# ML estimates for possibly hypothetical materials (not simulated directly)

Pd5Te3 (Pmmn) by ML-r2SCAN, from the Fermi surface => mean plasma energy ħω_p 3.5 eV
HfPd4 (I4/m) by ML-DFT (r2SCAN) => unscreened plasma frequency ω$_p$ from the r²SCAN functional 3.9 eV
cubic NiBiSe (No. 229) by ML-DFT (r2SCAN) => Drude plasma frequency 4.0 eV
trigonal Si$_2$IrSe$_6$ (No. 162) by ML-r2SCAN+rVV10 => Drude plasma frequency 2.4 eV
rhombohedral SiNi$_2$Sn$_4$ (No. 166) by ML-DFT (r2SCAN) => Drude plasma frequency 5.7 eV
tetragonal PtAuSn$_2$ (No. 99) by ML-DFT (r2SCAN) => Drude plasma frequency 6.0 eV
MgScIr6 (P4/mmm) by ML-DFT (r2SCAN) => Drude plasma frequency 5.5 eV
Mn4CuZnC2 (P-6m2) by ML-DFT (r2SCAN) => Drude plasma frequency 2.4 eV
Sc8PdAg2 (C2/m) by ML-DFT (r2SCAN) => Drude plasma frequency 1.5 eV
tetragonal MgAg$_6$Ga (No. 123) by ML-DFT (r2SCAN) => Drude plasma frequency 7.5 eV
Ag14CuIn (P-6m2) by ML-DFT (r2SCAN) => Drude plasma frequency 7.4 eV
LaZnSb2 (I4/mmm) by ML-DFT (r2SCAN) => Drude plasma frequency 4.3 eV